A fitted model's guesses for materials that may not exist:

* LiZnGaF6 in P42nm: ML-DFT-r2SCAN estimated band gap Eg 5.75 eV
* C11H11Br2NO5 in P-1: ML-r2SCAN+rVV10 estimated band gap Eg 2.66 eV